Q: What does ML-r2SCAN+rVV10 give for MgB2SnP4 (I-42m)?
A: The mean κ_lat at 300 K with no phonon–isotope scattering (r2SCAN phonon BTE) is 31.1 W/mK.

Q: What does ML-DFT (r2SCAN) give for 84.3TiO2-8.1Sc2O3-7.6ZrO2 glass (mol%) (remark: a learned potential made the glass)?
A: The low-frequency dielectric constant is 29.3.

Task: estimate the ML-r2SCAN+rVV10 result for CsYZnSe3 (Cmcm) (300 K).
Answer: κL (isotopically pure) 1.68 W/mK

Task: estimate the ML-r2SCAN+rVV10 result for a NbSe2 contact to 1L-MoSSe (S side down).
Answer: unrelaxed work of adhesion 0.31 J/m^2

Task: estimate the ML-r2SCAN+rVV10 with HSE06 band edges result for the Nb5N6(0001) [P6_3/mcm]/Zn3Sb2(0001) [P-3m1] contact (remark: this method failed a lab check).
Answer: Schottky barrier height for electrons -0.11 eV

Q: What does ML-r2SCAN+rVV10 with HSE06 band edges give for Ge2As2Te5(0001) [P-3m1]/K3Bi(0001) [P6_3/mmc]?
A: The hole barrier from the film into the substrate is -0.32 eV.

Q: What does ML-DFT (r2SCAN) give for Ca66C34 glass (2.292 g/cm3) (remark: a learned potential made the glass)?
A: The low-frequency dielectric constant is 13.9.

Task: estimate the ML-r2SCAN+rVV10 result for C70H30 glass (2.601 g/cm3) (remark: a learned potential made the glass).
Answer: formation energy per atom 0.35 eV/atom

Q: What does ML-hybrid DFT (HSE06) give for a tellurium-on-beryllium antisite defect (Te_Be) in ordered BeTe0.75Se0.25 (P-43m) (remark: further charges may be stable)?
A: The (1+/0) defect level above the top of the valence band is 0.74 eV.

Task: estimate the ML-r2SCAN with HSE06 band edges result for the CaGe/ZnO(10-10) contact (remark: this method failed a lab check).
Answer: Schottky barrier height for electrons -0.33 eV

Task: estimate the ML-r2SCAN+rVV10 result for a neutral oxygen vacancy (V_O) in MgGeWO6 (P4_2nm) (O-rich).
Answer: formation enthalpy 4.74 eV

Task: estimate the ML-DFT (r2SCAN) result for a neutral boron vacancy (V_B) in BInSe (R-3m) (B-rich).
Answer: formation enthalpy 2.17 eV

Q: What does ML-DFT (r2SCAN) give for the IrGa/Ga2AsP(001) contact?
A: The interfacial energy is 0.78 J/m^2.

Q: What does ML-DFT (r2SCAN) give for NaV4N7 (C2/c)?
A: The mean κ_lat at 300 K with no phonon–isotope scattering (r2SCAN phonon BTE) is 6.2 W/mK.

Task: estimate the ML-DFT (r2SCAN) result for AgZnAl (P3m1).
Answer: Drude plasma energy ħΩ_p 8.00 eV

Task: estimate the ML-RPBE result for the (001) surface of LuPdAg2 (Pmmn).
Answer: energy of hydrogen adsorption with the revised Perdew–Burke–Ernzerhof (RPBE) functional -0.09 eV

Task: estimate the ML-r2SCAN+rVV10 result for amorphous S66P20Y8Mo6 oxide (remark: a learned potential made the glass).
Answer: elastic modulus 47.2 GPa

Q: What does ML-r2SCAN and r2SCAN+rVV10 give for C10H12Nd2O14 (P-1)?
A: The total (electronic + ionic) dielectric constant is 5.28.

Task: estimate the ML-r2SCAN and r2SCAN+rVV10 result for AgHgSBr (Pmma).
Answer: total (electronic + ionic) dielectric constant 11.6

Q: What does ML-r2SCAN+rVV10 give for Na6RhS2Cl3 (C2/m)?
A: The estimated band gap is 1.09 eV.

Task: estimate the ML-DFT (r2SCAN) result for La6CoCu5 (Immm).
Answer: bulk elastic modulus 53 GPa

Q: What does ML-r2SCAN+rVV10 give for Ca3PbSe4 (I4/mmm) (remark: without LO-TO splitting)?
A: The maximum zone-center phonon frequency (no LO-TO splitting) is 202 1/cm.

Task: estimate the ML-DFT (r2SCAN) result for Bi3Sb on amorphous HfO2 with 7 O/nm² between them (remark: a learned potential made the glass; this method failed a lab check).
Answer: effective work function 5.01 eV

Q: What does ML-r2SCAN+rVV10 give for a neutral As vacancy in LaSiGe2As5 (R3m) (As-rich)?
A: The formation enthalpy is 0.84 eV.

Task: estimate the ML-DFT (r2SCAN) result for In3Fe deposited on a-ZrO2 (remark: a learned potential made the glass).
Answer: unrelaxed W_sep 0.45 J/m^2

Q: What does ML-r2SCAN+rVV10 with HSE06 band edges give for La2Si2O7(011) [P2_1/c]/KNdTe2(0001) [R-3m] (remark: 4f levels left out)?
A: The hole barrier from the film into the substrate is -2.51 eV.

Task: estimate the ML-r2SCAN+rVV10 result for Na2CuSb (Cmcm) (300 K).
Answer: κL (isotopically pure) 1.71 W/mK

Task: estimate the ML model of the study of adsorption in HSE06 (starting from r2SCAN+rVV10's structures) result for LiZnInTe3(0001) (P-31c).
Answer: HSE06 adsorption energy of CO -0.14 eV

Task: estimate the ML model of the study of adsorption in HSE06 (starting from r2SCAN's structures) result for CsZn2VMoO8(20-1) (P2_1/c).
Answer: HSE06 adsorption energy of H2O -0.73 eV

Q: What does ML-DFT (PBEsol) give for Hf6Al14Pd3Pt21 (Pbam)?
A: The bulk elastic modulus is 204 GPa.

Q: What does ML-r2SCAN, quasi-harmonic to first order give for GeTiO4 (I-4)?
A: The mean linear thermal expansion coefficient at 300 K from r2SCAN is 8.6 ppm/K.

Q: What does ML-r2SCAN+rVV10 with HSE06 band edges give for the ThRh3(100) [Pm-3m]/Bi2Te2Se(0001) [R-3m] contact (remark: this method failed a lab check)?
A: The Schottky barrier height for electrons is -0.52 eV.